# Output of a DFT surrogate for known or invented materials (not calculations)

ML-r²SCAN with hybrid band edges run on InGaSb₂ with an a-Hf₀.₇Ta₀.₃O₂.₁₅ overlayer (remark: a learned potential made the glass; this method failed a lab check) finished: electron barrier height = 2.59 eV
ML-r²SCAN with hybrid band edges run on ML molybdenum disulfide with an a-Hf₂Sc₂O₇ overlayer (remark: a learned potential made the glass; this method failed a lab check) finished: electron barrier height = 2.59 eV
ML-r²SCAN with hybrid band edges run on SiGe with an a-Ta₂S₅ overlayer (remark: a learned potential made the glass; this method failed a lab check) finished: electron barrier height = 0.95 eV
ML-r²SCAN with hybrid band edges run on amorphous Lu0.8Si0.2O0.97N0.42 on Ge7Sn (remark: a learned potential made the glass; this method failed a lab check) finished: electron barrier height = 2.76 eV
ML-r²SCAN with hybrid band edges run on 4H-SiC with an a-Ta₀.₇Si₀.₃O₂.₃₅ overlayer (remark: a learned potential made the glass; this method failed a lab check) finished: electron barrier height = 0.63 eV
ML-r²SCAN with hybrid band edges run on ML molybdenum diselenide with an a-Ga₀.₈Hf₀.₂O₁.₆ overlayer (remark: a learned potential made the glass; this method failed a lab check) finished: electron barrier height = 0.25 eV
ML-r²SCAN with hybrid band edges run on 4H-SiC with an a-Ta₀.₉Sc₀.₁O₁.₇₅N₀.₄₄ overlayer (remark: a learned potential made the glass; this method failed a lab check) finished: electron barrier height = -0.08 eV
ML-r²SCAN with hybrid band edges run on indium arsenide with an a-Nb₀.₉Hf₀.₁O₂.₄₅ overlayer (remark: a learned potential made the glass; this method failed a lab check) finished: electron barrier height = 2.07 eV
ML-r²SCAN with hybrid band edges run on amorphous Ta0.7Er0.3O2.2 on GaN (remark: a learned potential made the glass; this method failed a lab check; 4f levels left out) finished: electron barrier height = 1.50 eV
ML-r²SCAN with hybrid band edges run on SiGe₃ with an a-Ge₀.₇Nb₀.₃O₂.₁₅ overlayer (remark: a learned potential made the glass; this method failed a lab check) finished: electron barrier height = 1.23 eV
ML-r²SCAN with hybrid band edges run on 4H-SiC with an a-Ti₀.₈La₀.₂O₁.₃₈N₀.₃₅ overlayer (remark: a learned potential made the glass; this method failed a lab check) finished: electron barrier height = -0.70 eV
ML-r²SCAN with hybrid band edges, after melting in r²SCAN run on silicon with an a-Hf₀.₆Nb₀.₄O₂.₂ overlayer (remark: this method failed a lab check) finished: electron barrier height = 0.57 eV
ML-r²SCAN with hybrid band edges run on Ga₂AsP with an a-Si₀.₉Al₀.₁O₁.₉₅ overlayer (remark: a learned potential made the glass; this method failed a lab check) finished: electron barrier height = 3.50 eV
ML-r²SCAN with hybrid band edges run on amorphous Ge0.6Ta0.4O1.6N0.4 on SiGe3 (remark: a learned potential made the glass; this method failed a lab check) finished: electron barrier height = 1.21 eV
ML-r²SCAN with hybrid band edges run on 4H-SiC with an a-Si₀.₈Sc₀.₂O₁.₉ overlayer (remark: a learned potential made the glass; this method failed a lab check) finished: electron barrier height = 2.65 eV
ML-r²SCAN with hybrid band edges run on Ge₇Sn with an a-Mg₀.₆Dy₀.₄S₁.₂ overlayer (remark: a learned potential made the glass; this method failed a lab check; 4f levels left out) finished: electron barrier height = 2.37 eV
ML-r²SCAN with hybrid band edges run on 4H-SiC with an a-Al₀.₇Zr₀.₃O₁.₆₅ overlayer (remark: a learned potential made the glass; this method failed a lab check) finished: electron barrier height = 0.99 eV
ML-r²SCAN with hybrid band edges run on gallium nitride with an a-Al₀.₅B₀.₅S₀.₆N₀.₆ overlayer (remark: a learned potential made the glass; this method failed a lab check) finished: electron barrier height = 2.34 eV
ML-r²SCAN with hybrid band edges run on 4H-SiC with an a-Ti₀.₆Lu₀.₄O₁.₈ overlayer (remark: a learned potential made the glass; this method failed a lab check) finished: electron barrier height = -0.26 eV
ML-r²SCAN with hybrid band edges run on amorphous Pr1O1.29N0.14 on monolayer WS2 (remark: a learned potential made the glass; this method failed a lab check; 4f levels left out) finished: electron barrier height = 2.71 eV
ML-r²SCAN with hybrid band edges run on InAlAs₂ with an a-Si₀.₉Al₀.₁O₁.₉₅ overlayer (remark: a learned potential made the glass; this method failed a lab check) finished: electron barrier height = 3.42 eV
ML-r²SCAN with hybrid band edges run on amorphous Si0.7Y0.3O1.85 on SiGe (remark: a learned potential made the glass; this method failed a lab check) finished: electron barrier height = 2.95 eV
ML-r²SCAN with hybrid band edges run on amorphous Al0.9Hf0.1O1.55 on InGaP2 (remark: a learned potential made the glass; this method failed a lab check) finished: electron barrier height = 2.32 eV
ML-r²SCAN with hybrid band edges run on InGaAs₂ with an a-Nb₀.₉Hf₀.₁O₂.₄₅ overlayer (remark: a learned potential made the glass; this method failed a lab check) finished: electron barrier height = 1.48 eV
ML-r²SCAN with hybrid band edges run on amorphous P0.8Si0.2O1.46N0.63 on Si (remark: a learned potential made the glass; this method failed a lab check) finished: electron barrier height = 3.44 eV
ML-r²SCAN with hybrid band edges run on 4H-SiC with an a-Sr₀.₆Tm₀.₄O₁.₂ overlayer (remark: a learned potential made the glass; this method failed a lab check; 4f levels left out) finished: electron barrier height = -0.40 eV
ML-r²SCAN with hybrid band edges run on ML tungsten diselenide with an a-Sn₀.₇Zr₀.₃O₁.₃ overlayer (remark: a learned potential made the glass; this method failed a lab check) finished: electron barrier height = 0.01 eV
ML-r²SCAN with hybrid band edges run on amorphous Ta2O5 on monolayer MoS2 (remark: a learned potential made the glass; this method failed a lab check) finished: electron barrier height = 1.11 eV
ML-r²SCAN with hybrid band edges run on indium phosphide with an a-Zn₀.₆Sc₀.₄O₁.₂ overlayer (remark: a learned potential made the glass; this method failed a lab check) finished: electron barrier height = 1.25 eV
ML-r²SCAN with hybrid band edges run on amorphous Sr0.6N0.4O1.6 on GaN (remark: a learned potential made the glass; this method failed a lab check) finished: electron barrier height = 1.57 eV
ML-r²SCAN with hybrid band edges run on amorphous Ga0.6Ti0.4O1.46N0.16 on GaN (remark: a learned potential made the glass; this method failed a lab check) finished: electron barrier height = 1.03 eV
ML-r²SCAN with hybrid band edges run on gallium nitride with an a-Ga₀.₇Zr₀.₃O₁.₆₅ overlayer (remark: a learned potential made the glass; this method failed a lab check) finished: electron barrier height = 0.91 eV